Surrogate-model predictions

We ran estimated r2SCAN+rVV10 on Pm-3m NdCd(111) covered by C2/m TaTe2(20-1) and found that its work of separation is 1.49 J m⁻².
When Fd-3m LuIr2(100) covered by Fm-3m Ag(100) is calculated with estimated r2SCAN+rVV10, the work of separation is 2.59 J m⁻².
When the CeO2(110) (fluorite type)/Cu(111) interface is calculated with estimated r2SCAN+rVV10 (remark: this method failed a lab check: a work of adhesion's change between two substrates), the work of separation is 1.24 J m⁻².
We ran estimated r2SCAN+rVV10 on Pnnm CrB4(001) on Fm-3m Ir(111) and found that its work of separation is 5.13 J m⁻².
We ran estimated r2SCAN+rVV10 on Pm-3n Nb3Ge(100) covered by I41/amd Zr9S2(101) and found that its work of separation is 3.76 J m⁻².
We ran estimated r2SCAN+rVV10 on Pmn21 AgCd2GaS4(100) covered by Cmmm CdUO4(010) and found that its work of separation is 0.72 J m⁻².
When P4/mcc NbTe4(100) on Pm-3m LaMg(110) is calculated with estimated r2SCAN+rVV10, the work of separation is 1.95 J m⁻².
When Fd-3m C(111) covered by R-3m Bi2Te3(0001) is calculated with estimated r2SCAN+rVV10, the work of separation is 1.17 J m⁻².
We ran estimated r2SCAN+rVV10 on Pnma PtSi(101) on Cmc21 Cs2Se3(110) (remark: this method failed a lab check: work of separation) and found that its work of separation is 0.92 J m⁻².
We ran estimated r2SCAN+rVV10 on P-3m1 SiTe2(01-11) covered by Fm-3m Pb(100) and found that its work of separation is 0.45 J m⁻².
When I4/mmm RbAgO(110) covered by P63/mmc Ti2AlN(10-10) is calculated with estimated r2SCAN+rVV10 (remark: this method failed a lab check: work of separation), the work of separation is 1.14 J m⁻².
We ran estimated r2SCAN+rVV10 on R-3m Sr3P2O8(01-15) covered by P63/mmc Zn(10-10) (remark: this method failed a lab check: work of separation) and found that its work of separation is 0.66 J m⁻².